Estimates for ideal, clean interfaces

Calculations on CsCl-type LiTl (100)/L12 ThRh3 (100) with ML-r2SCAN+rVV10 yield a work of separation (WoS) of 3 J/m².
Calculations on AlB2-type YSi2 (10-10)/hexagonal VB2 (10-11) with ML-r2SCAN+rVV10 yield a work of separation (WoS) of 2.3 J/m².
Calculations on trigonal SiTe2 (10-10)/fluorite-type PrH2 (111) with ML-r2SCAN+rVV10 yield a work of separation (WoS) of 1.4 J/m².
With ML-r2SCAN+rVV10, we obtain for orthorhombic Pd7Se4 (110)/orthorhombic PdSi (111) a work of separation (WoS) of 2.7 J/m².
With ML-r2SCAN+rVV10, we obtain for cubic Ba3SnO (111)/cubic Ge (111) (remark: this method failed a lab check: work of separation) a work of separation (WoS) of 2 J/m².
Calculations on TiSi2 (001) [Cmcm]/rhombohedral Bi (0001) with ML-r2SCAN+rVV10 yield a work of separation (WoS) of 0.6 J/m².
With ML-r2SCAN+rVV10, we obtain for Im-3m Ra(110) on Pm-3m TbZn(100) a work of separation (WoS) of 1.3 J/m².
Calculations on Re(0001) on RuO2(110) (rutile structure) with ML-r2SCAN+rVV10 (remark: this method has passed no lab check, and failed one on pairs that react) yield an interfacial cleavage energy of 3.2 J/m².
Calculations on tetragonal Hf2Si (101)/orthorhombic GeAsSe (001) with ML-r2SCAN+rVV10 (remark: this method failed a lab check: work of separation) yield a work of separation (WoS) of 1.9 J/m².
With ML-r2SCAN+rVV10, we obtain for cubic Laves phase PrPt2 (110)/cubic Laves phase ZrW2 (100) a work of separation (WoS) of 4.4 J/m².
Calculations on fcc Cu (110)/cubic YPd3 (110) with ML-r2SCAN+rVV10 yield a work of separation (WoS) of 3.3 J/m².
Calculations on Cmcm CaAg(010) on P-3m1 HfS2(0001) with ML-r2SCAN+rVV10 (remark: this method failed a lab check: work of separation) yield a work of separation (WoS) of 1.3 J/m².